Surrogate-model predictions

α-Al2O3, Hf on Al's site next to Y on Al's site by surrogate HSE06 => binding energy (positive if they attract) (Fermi level at the valence band's top) -0.1 eV
wurtzite AlN (P63mc), nearest-neighbour pair of a single B atom replacing Al and Ni at an interstitial site by ML-HSE06 => stabilization energy of the pair in B_Al(0) + Ni_i(+1) → B_Al–Ni_i(+1) 0.81 eV
polar orthorhombic HfO2, substitutional Sc on the Hf sublattice next to Ta replacing a Hf atom by estimated HSE06 => binding energy for Sc_Hf(-1) + Ta_Hf(-1) → Sc_Hf–Ta_Hf(-2) -0.11 eV
fluorite CaF2, In_Ca-Ti_Ca complex by ML-estimated HSE06 => binding energy, neutral complex from neutral partners 0.48 eV
4H-SiC, Ni on Si's site next to O on Si's site by surrogate HSE06 => binding energy of the pair in charge state +2 0.59 eV
rutile TiO2, beryllium in place of one titanium atom next to a Nb_Ti substitution by ML-estimated HSE06 => binding energy (positive if they attract) (Be_Ti(-2) + Nb_Ti(0) → Be_Ti–Nb_Ti(-2)) 0.14 eV
SiGe, ordered as zinc blende (the real alloy is random), Sb substituting for Ge beside La substituting for Ge by estimated HSE06 => binding energy (positive if they attract) (Fermi level at the conduction band's bottom) 0.33 eV
wurtzite GaN, substitutional Al on the Ga sublattice paired with I at a N site by ML-estimated HSE06 => binding energy (positive if they attract) (Al_Ga(0) + I_N(0) → Al_Ga–I_N(0)) 0.24 eV
2H-MoS2, nearest-neighbor pair of a vacant S site and La in place of one Mo atom by estimated HSE06 => defect-pair binding energy for La_Mo(-1) + v_S(-1) → La_Mo–v_S(-2) 0.27 eV
α-quartz SiO2, Fe_Si substitutional defect next to As substituting for Si by estimated HSE06 => binding energy of the +1 complex 0.24 eV
silicon, one Cr atom in an interstitial position and interstitial C side by side by ML-estimated HSE06 => association energy for C_i(-1) + Cr_i(+1) → C_i–Cr_i(0) 2.08 eV
wurtzite ZnO, 1NN complex of Sn on the Zn sublattice with interstitial N by surrogate HSE06 => binding energy (positive if they attract) (Sn_Zn(+2) + N_i(0) → Sn_Zn–N_i(+2)) 0.18 eV
monoclinic ZrO2, substitutional Sr on the Zr sublattice beside Ba at a Zr site by ML-predicted HSE06 => binding energy (positive if they attract) (Ba_Zr(0) + Sr_Zr(0) → Ba_Zr–Sr_Zr(0)) 1.54 eV
monoclinic Ga2O3, Li_Ga substitutional defect paired with the Nb_Ga substitutional defect at nearest-neighbour distance by estimated HSE06 => binding energy associated with Li_Ga(0) + Nb_Ga(+2) → Li_Ga–Nb_Ga(+2) 0.64 eV
cuprite Cu2O, As_O-Ca_Cu pair by surrogate HSE06 => pair binding energy for a Fermi level at the conduction band's bottom 0.25 eV
zincblende gallium(III) arsenide, vanadium interstitial complexed with yttrium substituting for gallium by surrogate HSE06 => binding energy E_b for neutral pair from neutral constituents (positive = bound) 0.25 eV